Estimated by a model fitted to DFT

1. 3C-SiC (F-43m), nearest-neighbor pair of a fluorine interstitial and a P_C substitution: ML-predicted HSE06 (remark: shallow levels aren't counted) CBM-referenced depth of ε(+2/0) 1.95 eV
2. HfSiO4 (I41/amd), C on O's site next to Lu on Hf's site: estimated HSE06 (remark: shallow levels aren't counted) +5/+3 thermodynamic level below the CBM 5.15 eV
3. InGaZnO4 (P2/m), Al_Ga-Sr_Ga complex, an ordered alloy: ML-estimated HSE06 (remark: shallow levels aren't counted) 0/-1 level below the conduction band minimum 2.23 eV
4. diamond-cubic Ge (Fd-3m), 1NN complex of Cl substituting for Ge with C at a site normally held by Ge: ML-estimated HSE06 (remark: shallow levels aren't counted) transition level below conduction band (+2/+1) 0.64 eV
5. α-Al2O3, single As atom replacing O as a nearest neighbour of substitutional Hf on the Al site: ML-predicted HSE06 (remark: shallow levels aren't counted) transition level below conduction band (+5/+4) 7.86 eV
6. HfO2 (Pca21), 1NN complex of substitutional Ca on the Hf site with Y on the Hf sublattice: estimated HSE06 (remark: shallow levels aren't counted) charge transition level (0/-1) below the conduction band minimum 5.19 eV